ML-DFT-r2SCAN gives Zr3Ti2Sb5S10 [C2/c] a cohesive energy Ec including the spin-orbit interaction of 4.56 eV atom⁻¹.

ML-DFT-PBEsol predicts that LiMgPd2Sn2 [R3] has an E of 82 GPa.